ML-r²SCAN predicts that Si0.54Sr0.46OxNy glass (N/(N+O) = 0.17) (remark: a learned potential made the glass) has a predicted bandgap energy with band tails included of 3.37 eV.
ML-HSE predicts that Ga0.89Sc0.11OxNy glass (N/(N+O) = 0.35) (remark: a learned potential made the glass) has a predicted bandgap energy with band tails included of 3.23 eV.
ML-r²SCAN gives amorphous As76Al20Mg4 oxide (remark: a learned potential made the glass) a predicted bandgap energy with band tails included of 3.41 eV.
ML-HSE predicts that Si0.57Ta0.33Ti0.1O2.165 glass (remark: a learned potential made the glass) has a predicted bandgap energy with band tails included of 4.93 eV.
ML-r2SCAN+D3 gives Ga23Ge26Se37Te14 glass (remark: a learned potential made the glass) a predicted Eg excluding tail states of 1.51 eV.
ML-r2SCAN+D3 predicts that Se89Te11 glass (remark: a learned potential made the glass) has a predicted Eg excluding tail states of 1.44 eV.
ML-HSE gives As14S75Sb11 glass (remark: a learned potential made the glass) a predicted Eg excluding tail states of 2.38 eV.
ML-r2SCAN+D3 gives As16Si84 glass (remark: a learned potential made the glass) a predicted Eg excluding tail states of 1.73 eV.
ML-r²SCAN gives amorphous Si50Ta38Mg12 oxide (remark: a learned potential made the glass) a predicted bandgap energy with band tails included of 3.84 eV.
ML-r²SCAN predicts that Si0.46Y0.44Ta0.1OxNy glass (N/(N+O) = 0.29) (remark: a learned potential made the glass) has a predicted bandgap energy with band tails included of 3.21 eV.
ML-HSE gives Si0.58La0.33Ti0.09O1.835 glass (remark: a learned potential made the glass) a predicted bandgap energy with band tails included of 5.02 eV.
ML-HSE gives Al0.42Y0.33Si0.25O1.625 glass (remark: a learned potential made the glass) a predicted bandgap energy with band tails included of 5.51 eV.